Within ML-r2SCAN with HSE06 band edges, Ba on C's site in BaCO3·H2O (Ama2) (in the growth that favours it most) (remark: further charges may be stable) is found to have a defect formation energy with E_F halfway between the VBM and CBM of 3.8 eV.
Within an ML model of the study of a defect (r2SCAN, against HSE06's band edges), a substitutional Fe impurity at the Co site in TiCoSb (F-43m) (remark: further charges may be stable) is found to have a defect formation enthalpy at mid-gap E_F under the growth conditions most favourable to the defect of 0.3 eV.
Within ML-r2SCAN with HSE06 band edges, a substitutional S impurity at the Gd site in GdAgP4O12 (P21/c) (at the chemical potential limit most favorable to the defect) (remark: further charges may be stable) is found to have a defect formation energy with E_F halfway between the VBM and CBM of 2.1 eV.
A substitutional Cl impurity at the O site in Cs2HgO2 (Pbcn) (at the chemical potential limit most favorable to the defect) was studied in ML-r2SCAN with HSE06 band edges (remark: further charges may be stable), where its defect formation energy with E_F halfway between the VBM and CBM equals 1.9 eV.
A substitutional Sn impurity at the Sb site in GeSb2Te4 (R3m) (at the chemical potential limit most favorable to the defect) was studied in ML-r2SCAN+rVV10 with HSE06 band edges (remark: further charges may be stable), where its defect formation energy with E_F halfway between the VBM and CBM equals -0.3 eV.
A Mo-on-Pt antisite in PtMo2O8 (P-31c) (at the chemical potential limit most favorable to the defect) was studied in ML-r2SCAN+rVV10 with HSE06 band edges (remark: further charges may be stable), where its defect formation energy with E_F halfway between the VBM and CBM equals 1.0 eV.
Within ML-r2SCAN with HSE06 band edges, a substitutional Rh impurity at the O site in ZnGa2O4 (Fd-3m) (at the chemical potential limit most favorable to the defect) (remark: further charges may be stable) is found to have a defect formation energy with E_F halfway between the VBM and CBM of 3.4 eV.
Within ML-r2SCAN with HSE06 band edges, a substitutional Al impurity at the Zn site in wurtzite-stannite Ag2ZnSiS4 (at the chemical potential limit most favorable to the defect) (remark: further charges may be stable) is found to have a defect formation energy with E_F halfway between the VBM and CBM of 0.7 eV.
Within ML-r2SCAN with HSE06 band edges, interstitial O in YSbO4 (I41/amd) (in the growth that favours it most) (remark: further charges may be stable) is found to have a defect formation energy with E_F halfway between the VBM and CBM of 2.8 eV.
Within ML-r2SCAN+rVV10 with HSE06 band edges, a substitutional Li impurity at the Sr site in inverse perovskite Sr3GeO (Pnma) (at the chemical potential limit most favorable to the defect) (remark: further charges may be stable) is found to have a defect formation energy with E_F halfway between the VBM and CBM of 0.5 eV.
Cd vacancy in Cd4Se3S (Pmn21) (in the growth that favours it most) was studied in ML-r2SCAN+rVV10 with HSE06 band edges (remark: further charges may be stable), where its defect formation energy with E_F halfway between the VBM and CBM equals 1.9 eV.
Interstitial La in RbLaS2 (R-3m) (at the chemical potential limit most favorable to the defect) was studied in ML-r2SCAN+rVV10 with HSE06 band edges (remark: further charges may be stable), where its defect formation energy with E_F halfway between the VBM and CBM equals 1.0 eV.